Estimates for ideal, clean interfaces

hexagonal Na₃P(0001) on a rhombohedral InF₃(0001) substrate by ML-r2SCAN+rVV10 -> work of separation 2 J/m²
NaCl-type NdS(100) on a tetragonal ZnGa₂Se₄(001) substrate by ML-r2SCAN+rVV10 (remark: this method failed a lab check: work of separation) -> work of separation 1.47 J/m²
cubic ZrC(100) on a SiO₂(100) [P4₁2₁2] substrate by ML-r2SCAN+rVV10 (remark: this method failed a lab check: work of separation) -> work of separation 2.1 J/m²
cubic PbTe(100) on a half-Heusler DyNiSb(100) substrate by ML-r2SCAN+rVV10 -> work of separation 1.44 J/m²
α-Al(100) on a cubic YbHg(110) substrate by ML-r2SCAN+rVV10 -> work of separation 1.99 J/m²
film of Au(001) on HfSi₂(101) by ML-r2SCAN+rVV10 (remark: this method has passed no lab check, and failed one on pairs that react) -> work of separation 2.59 J/m²
orthorhombic BaPdS₂(110) on a hexagonal InN(11-20) substrate by ML-r2SCAN+rVV10 -> work of separation 0.93 J/m²
tetragonal Pd₄S(110) on an inverse perovskite Ti₃InN(100) substrate by ML-r2SCAN+rVV10 -> work of separation 3.96 J/m²